Estimates, from a fitted model

# ML-estimated elastic constant C12 [GPa]; ML-estimated formation enthalpy [eV atom⁻¹]; ML-estimated melting temperature [kelvins]; ML-estimated coefficient of thermal conductivity [W/(m K)]; ML-estimated characteristic Debye temperature [K]
V0.89Ta0.11 126, -0.06, 2100, 20, 340
Mn2.43Fe0.47Ca0.036Hg0.084Al1.98Si3O12 113, -2.90, 1700, 3.9, 700
ZrMn0.15Co0.85F6 3.94, -3.37, 1000, 2.0, 300
Pr2HfBi5F25 32.0, -3.04, 950, 0.65, 260
YS0.5Te0.5 40.7, -1.95, 2200, 14, 290
Mn0.98Co0.01Ca0.01C0.8Ni0.2O3 97, -1.80, 1300, 3.5, 500
GdO (gadolinium monoxide) 58, -3.13, 2800, 16, 370
Ti0.3Nb0.7 117, -0.03, 2000, 16, 260
Mn2.43Co0.47Ca0.12Nd0.099Al1.881Si3O12 112, -2.94, 1700, 3.9, 720
Sn0.9Al0.1 40.6, -0.06, 500, 29, 180
Y2O 54, -2.15, 2100, 11, 370
Cu0.9Mn0.1 101, 0.02, 1200, 78, 330
WOBr4 (tungsten oxytetrabromide) 11.5, -0.96, 520, 1.0, 130
F2 3.57, -0.22, 78, 2.3, 160
Fe0.8Mn0.2 111, 0.01, 1600, 28, 440
La3Ga5O12 94, -2.85, 1900, 4.6, 450
Cl2CsI3Li2 8.4, -1.44, 580, 0.59, 120
MnAu3 (space group I4/mmm) 127, -0.15, 1300, 46, 190
F6MoSr 14.7, -3.20, 970, 1.9, 260
MnSi0.9Ga0.1 90, -0.34, 1500, 6.3, 630
In10MgS16 52, -0.81, 1300, 2.1, 260
AlEu3O16TaY5 96, -3.70, 2300, 2.8, 440
Zr0.7Pt0.3C0.94 161, -0.69, 2400, 15, 490
CGe2HoNi2 108, -0.50, 1500, 16, 340
MgP2 38.1, -0.53, 1300, 7.2, 410
Cs2O9Ta2Y2 67, -3.25, 2000, 1.6, 330
F3KSr 21.8, -3.69, 1400, 3.2, 340
Br8Cs2I6Li6Mg3 11.7, -1.70, 750, 0.51, 150
Mo0.97Rh0.03 170, -0.01, 2700, 90, 440
Tb2Zr2O7 (space group Fd-3m) 105, -3.84, 2500, 1.9, 520
KCl0.06I0.94 4.85, -1.73, 930, 1.9, 130
ZrMo2S8 23.2, -0.79, 1100, 2.2, 240